Task: estimate the ML-HSE06+D3 result for BaSr3Si2 [Pmn21].
Answer: estimated electronic band gap 0.56 eV

Task: estimate the ML-DD-r2SCANH with spin-orbit coupling result for K2SiTe5 [I4/mcm, #140].
Answer: estimated electronic band gap 1.15 eV

Q: What does ML-DFT-HSE06 give for Mg7Te6O18Cl2 [R-3, #148]?
A: The estimated electronic band gap is 4.96 eV.

Q: What does ML-DFT-HSE06 give for Hf2Gd2S5Se2 [I4/mmm, #139]?
A: The estimated electronic band gap is 1.44 eV.

Task: estimate the ML-DFT-HSE06 result for KLiZnGeAs4 [I-4].
Answer: estimated electronic band gap 1.40 eV

Task: estimate the ML-DFT-HSE06 result for Ba16Si17Ge16B2W2 [R3, #146].
Answer: estimated electronic band gap 0.50 eV

Q: What does ML-DFT-HSE06 give for Al2ZnBr8 [C2/m, #12]?
A: The estimated electronic band gap is 4.56 eV.

Q: What does ML-DFT-HSE06 give for PtRu2Ni [P4mm, #99]?
A: The estimated electronic band gap is 0.00 eV.

Task: estimate the ML-DFT-HSE06 result for RbCu2SiS2Br3 [P-4].
Answer: estimated electronic band gap 3.33 eV

Task: estimate the ML-DFT-HSE06 result for Sc2Al2Cu7AsO14 [P21/c].
Answer: estimated electronic band gap 1.97 eV

Task: estimate the ML-DFT-HSE06 result for BeRuSi [P-4m2, #115].
Answer: estimated electronic band gap 0.71 eV

Task: estimate the ML-DFT-HSE06 result for RbNiCl3·6H2O [C2/c, #15].
Answer: estimated electronic band gap 5.44 eV

Task: estimate the ML-DFT-HSE06 result for FeMgLaSrO6 [Cm, #8].
Answer: estimated electronic band gap 2.25 eV

Q: What does ML-DFT-HSE06 give for NiMg3Br8 [Pnma, #62]?
A: The estimated electronic band gap is 3.77 eV.

Task: estimate the ML-DFT-HSE06 result for CsIrIO6 [P312].
Answer: estimated electronic band gap 1.69 eV

Q: What does ML-DFT-HSE06 give for CuTiBaAs2 [P2_1/c, #14]?
A: The estimated electronic band gap is 0.03 eV.

Q: What does ML-DFT-HSE06 give for KIn(SeO4)2 [P-3]?
A: The estimated electronic band gap is 4.99 eV.

Task: estimate the ML-DFT-HSE06 result for CdMgSiS4 [I-4, #82].
Answer: estimated electronic band gap 3.90 eV

Q: What does ML-DD-RSH-CAM with spin-orbit coupling give for LuSbO4 [P2/c, #13]?
A: The estimated electronic band gap is 5.75 eV.

Q: What does ML-DFT-HSE06 give for NaSrLi52Ag2Bi19 [P-62m]?
A: The estimated electronic band gap is 0.63 eV.

Q: What does ML-DFT-HSE06 give for silicon sesquitelluride [R-3, #148]?
A: The estimated electronic band gap is 2.16 eV.

Q: What does ML-DFT-HSE06 give for VBa6TeS6 [Fmm2, #42]?
A: The estimated electronic band gap is 1.93 eV.

Task: estimate the ML-DFT-HSE06 result for WNb2La2BaO12 [C2/c, #15].
Answer: estimated electronic band gap 5.35 eV

Task: estimate the ML-G0W0 with spin-orbit coupling result for Hf4Y2CaSe12 [C2/m, #12].
Answer: estimated electronic band gap 2.05 eV

Q: What does ML-DFT-HSE06 give for calcium carbodiimide [R-3m, #166]?
A: The estimated electronic band gap is 4.87 eV.

Q: What does ML-DFT-HSE06 give for Ga7Lu2N9 [C2/m, #12]?
A: The estimated electronic band gap is 2.39 eV.

Q: What does ML-DFT-HSE06 give for Al10Ga5Sb8P7 [C2, #5]?
A: The estimated electronic band gap is 1.72 eV.

Q: What does ML-DFT-HSE06 give for Ag3MgBa2Sb4 [P-4m2, #115]?
A: The estimated electronic band gap is 0.00 eV.

Q: What does ML-DFT-HSE06 give for Ru2MgTe5 [P2_1/c, #14]?
A: The estimated electronic band gap is 1.02 eV.

Q: What does ML-DFT-HSE06 give for Au2Na3 [P4_2/mnm, #136]?
A: The estimated electronic band gap is 0.00 eV.

Q: What does ML-DFT-HSE06 give for Y2LaLi3S6 [C2/m, #12]?
A: The estimated electronic band gap is 2.92 eV.

Q: What does ML-DD-r2SCANH with spin-orbit coupling give for AlScLi2Se2S2 [P1, #1]?
A: The estimated electronic band gap is 3.45 eV.